ML-r²SCAN, from the Fermi surface gives TaMo3 (Immm) a mean plasma frequency of 7.0 eV.

ML-r²SCAN+rVV10 predicts that a neutral V_In center in MgInAlTe4 (I-4) (at the In-rich extreme) has a defect formation energy of 3.4 eV.

ML-r2SCAN gives Rb2BaAs4O12 (I-4) a mean electron mass of 0.6 electron masses.

ML-r2SCAN gives Cu/Fe site exchange in Fe3Cu2 (I4/mmm) (charge: 0) an energy to exchange two nearby atoms of -0.1 eV.

ML-r²SCAN+rVV10 predicts that GePt6RhSe8 (P-3m1) has a plasma frequency of 2.6 eV.

ML-r²SCAN+rVV10 gives P-4m2 HgCdTe2(001) [zincblende (100)] on P63/mmc MoS2(0001) (remark: this method failed a lab check) a work of separation of 0.2 J/m².

ML-r²SCAN with HSE06 band edges gives a Nb_Hg center in Hg3CdTe4 (P-43m) (at the allowed chemical potentials that minimize its formation energy) (remark: further charges may be stable) a formation energy with Fermi level in mid gap of 1.5 eV.

ML-r2SCAN predicts that the interface between crystalline Ti3TaN4 and HfSiO4, with 2 O/nm² at the interface (remark: a learned potential made the glass) has a unrelaxed work of separation of 2.0 J/m².

an ML model of a dielectric-dependent hybrid + SOC predicts that a KTa0.25Nb0.75O3/NaSbO3 heterostructure, strained to SrTiO3 (001) (remark: this method failed a lab check) has an electron barrier from the first layer into the second of -0.4 eV.

ML-HSE06 gives Li2CeIn3Co3O12 (Pc) an estimated band gap of 2.8 eV.

ML-r2SCAN gives CaIr(BO3)2 (R-3) a hole mass of 5 m_e.

an ML model of a learned potential predicts that amorphous Y42Al34Si24 oxide has a density of 3.8 g/cm³.